Surrogate-model predictions

- Ir(001)/Mo2N(100): ML-r2SCAN+rVV10 (remark: this method has passed no lab check, and failed one on pairs that react) interface separation energy 4.75 J/m^2
- CuGaSe2(101) deposited on AlAs(110): ML-r2SCAN+rVV10 work of separation per unit area 0.69 J/m^2
- VRh3(100) deposited on Ir(110): ML-r2SCAN+rVV10 work of separation per unit area 6.26 J/m^2
- TiAl(101) deposited on TlBr(100): ML-r2SCAN+rVV10 (remark: this method failed a lab check: work of separation) work of separation per unit area 0.68 J/m^2
- Ir(110) deposited on TmMg(100): ML-r2SCAN+rVV10 work of separation per unit area 4.98 J/m^2
- ThSe(100) deposited on monoclinic Ga2O3(100): ML-r2SCAN+rVV10 (remark: this method failed a lab check: work of separation) work of separation per unit area 0.93 J/m^2
- Ti3O(0001) deposited on AlInN2(100) [wurtzite (11-20)]: ML-r2SCAN+rVV10 (remark: this method failed a lab check: work of separation) work of separation per unit area 3.96 J/m^2
- Ta2B(101) deposited on CaTi2O4(010): ML-r2SCAN+rVV10 work of separation per unit area 3.1 J/m^2
- Cmc21 Si2N2O(110) on Pnnm FeP2(010): ML-r2SCAN+rVV10 work of separation per unit area 2.16 J/m^2
- hexagonal Co(0001) deposited on KLaTe2(0001): ML-r2SCAN+rVV10 (remark: this method failed a lab check: work of separation) work of separation per unit area 0.36 J/m^2
- YSi(010) deposited on Fe3Al(110): ML-r2SCAN+rVV10 work of separation per unit area 2.55 J/m^2
- V(110) on TaSi2(0001) (C40 structure): ML-r2SCAN+rVV10 (remark: this method has passed no lab check, and failed one on pairs that react) interface separation energy 5.54 J/m^2
- K2PtCl4(001) deposited on Ca3SnO(100): ML-r2SCAN+rVV10 work of separation per unit area 1.18 J/m^2
- tetragonal MoO2(001) deposited on TbZn(110): ML-r2SCAN+rVV10 work of separation per unit area 3.18 J/m^2
- CoPt(001) deposited on HgF2(111): ML-r2SCAN+rVV10 (remark: this method failed a lab check: work of separation) work of separation per unit area 2.46 J/m^2
- R-3m NaInS2(10-14) on F-43m ZnS(110): ML-r2SCAN+rVV10 work of separation per unit area 0.6 J/m^2
- NiS(11-20) deposited on NbGa3(001): ML-r2SCAN+rVV10 work of separation per unit area 2.31 J/m^2
- Cmcm FeAl6(111) on P-3m1 PtTe2(0001): ML-r2SCAN+rVV10 work of separation per unit area 0.88 J/m^2
- Sn(110) deposited on W5Si3(101): ML-r2SCAN+rVV10 work of separation per unit area 2.31 J/m^2
- Pd(111) deposited on Cu3Au(110): ML-r2SCAN+rVV10 work of separation per unit area 3.33 J/m^2
- ZrS(001) deposited on Mo3Ge(111): ML-r2SCAN+rVV10 work of separation per unit area 2.16 J/m^2
- Bi(01-12) deposited on PrPt2(111): ML-r2SCAN+rVV10 work of separation per unit area 1.93 J/m^2
- Cmcm FeAl6(111) on I41/a CaMoO4(112): ML-r2SCAN+rVV10 (remark: this method failed a lab check: work of separation) work of separation per unit area 1.12 J/m^2
- K2HgO2(001) deposited on Sc2Si2O7(110): ML-r2SCAN+rVV10 work of separation per unit area 0.33 J/m^2
- NiSb2(010) deposited on CaNb2O4(010): ML-r2SCAN+rVV10 (remark: this method failed a lab check: work of separation) work of separation per unit area 1.29 J/m^2
- LaPd3(100) deposited on Mn5Ge3(10-10): ML-r2SCAN+rVV10 work of separation per unit area 3.06 J/m^2
- LaN(100) deposited on hexagonal MoS2(0001): ML-r2SCAN+rVV10 work of separation per unit area 0.68 J/m^2
- K2SnCl6(110) deposited on Tl2PtCl6(110): ML-r2SCAN+rVV10 work of separation per unit area 0.41 J/m^2
- Si(100) deposited on Bi2OS2(001): ML-r2SCAN+rVV10 work of separation per unit area 1.24 J/m^2
- Pt2Si3(0001) deposited on LiTl(110): ML-r2SCAN+rVV10 work of separation per unit area 1.91 J/m^2
- Fm-3m Pd(111) on Fm-3m Li2O(111): ML-r2SCAN+rVV10 (remark: this method failed a lab check: work of separation) work of separation per unit area 0.83 J/m^2
- LiPb(11-20) deposited on AlPO4(0001): ML-r2SCAN+rVV10 (remark: this method failed a lab check: work of separation) work of separation per unit area 1.24 J/m^2